All results below come from a machine-learned surrogate that estimates what the named method would give; none is a calculation or measurement. Some random noise has been added.

If you need the work of separation (relaxed, with the impurity staying on whichever surface gives the lower energy) for the Pd (111)/β-silicon nitride-type Si3N4 (10-10) interface with 2.3 atoms of nitrogen per square nanometre (remark: this method failed its lab check), ML-r2SCAN+rVV10 gives about 2.3 J m⁻².
Here the relaxed work of separation (impurity left on the energetically preferred surface) for a film of Ba (110) on Y-ended YB2 (11-21) with 0.93 ML of hydrogen at the interface (remark: this method has passed no lab check, and failed one on pairs that react) is given by ML-r2SCAN+rVV10 as 1.3 J m⁻².
Method: ML-DFT (r2SCAN); property: relaxed work of separation (cost per unit area of detaching the film, with the impurity on the more favourable face); structure: a film of Ag (111) on C-ended WC (0001) with nitrogen at a dose of 9.8e14 cm^-2 at the interface (remark: not checked against measurements); value: 1.14 J m⁻².
We consider the Ga (010)/Nb2O5 (111) interface after the addition of 1.3e15 atoms/cm² of carbon (remark: not checked against measurements), for which the ML-DFT (r2SCAN) work of separation is 0.4 J m⁻².
Turning to Ru (0001) deposited over 3.6 atoms of hydrogen per square nanometre on LiTaO3 (10-10) (remark: not checked against measurements), the ML-DFT (r2SCAN) film-substrate work of separation (including relaxation, with the impurity remaining on the surface where it is more stable) amounts to 0.4 J m⁻².
Our ML-DFT (r2SCAN) estimate of the relaxed work of separation for the Cu (001)/HfSiO4 (101) stack with 6.0e14 atoms/cm² of oxygen between the layers (remark: not checked against measurements) is about 0.9 J m⁻².
We consider the interface between In (101) and SrO (001) containing 5.0 chromium atoms per square nanometre (remark: not checked against measurements), for which the ML-DFT (r2SCAN) impurity-modified work of separation is about 0.8 J m⁻².
Here the work of adhesion (energy per area to part the interface into relaxed surfaces, leaving the impurity where the energy is lower) for Na (110) in contact with Sc2O3 (110) across an interface containing an amount of chlorine equivalent to 0.42 ML (remark: not checked against measurements) is given by ML-DFT (r2SCAN) as about 0.82 J m⁻².
